Machine-learning estimates, not calculations

## MoSe2(0001) [P63/mmc]/CaCd2As2(0001) [P-3m1] interface
ML-r2SCAN+rVV10 results
work of separation (WoS): 0.43 J/m^2

## CoGe(001) [C2/m]/HfSiS(001) [P4/nmm] interface
ML-r2SCAN+rVV10 results
work of separation (WoS): 1.62 J/m^2

## Ni2B(211) [I4/mcm]/MgAu(111) [Pm-3m] interface
ML-r2SCAN+rVV10 results
work of separation (WoS): 2.6 J/m^2

## Ti5Si3(10-10) [P63/mcm]/Ag2O3(010) [Fdd2] interface
ML-r2SCAN+rVV10 results
remark: this method failed a lab check: work of separation
work of separation (WoS): 10.48 J/m^2

## Os(0001) on CaTiO3(100) (orthorhombic perovskite structure)
ML-r2SCAN+rVV10 results
remark: this method failed a lab check: a work of adhesion's change between two substrates
interfacial cleavage energy: 1.34 J/m^2

## TiSi2(001) [Cmcm]/MgF2(110) [P42/mnm] interface
ML-r2SCAN+rVV10 results
remark: this method failed a lab check: work of separation
work of separation (WoS): 0.47 J/m^2

## Pt(111) [Fm-3m]/CoSi(100) [P213] interface
ML-r2SCAN+rVV10 results
work of separation (WoS): 3.84 J/m^2

## Pd(001)–HfGeO4(001) interface
ML-r2SCAN+rVV10 results
remark: this method failed a lab check: a work of adhesion's change between two substrates
interfacial cleavage energy: 0.99 J/m^2

## Ti(10-11) [P63/mmc]/TiSi2(021) [Cmcm] interface
ML-r2SCAN+rVV10 results
work of separation (WoS): 4.11 J/m^2

## MnTiO3(0001) [R-3]/CuPN2(100) [I-42d] interface
ML-r2SCAN+rVV10 results
work of separation (WoS): 1.85 J/m^2

## BaF2(111) [Fm-3m]/Nd2O3(0001) [P-3m1] interface
ML-r2SCAN+rVV10 results
work of separation (WoS): 0.69 J/m^2

## Cu3Au(111)–Mo2N(101) interface
ML-r2SCAN+rVV10 results
remark: this method has passed no lab check, and failed one on pairs that react
interfacial cleavage energy: 2.75 J/m^2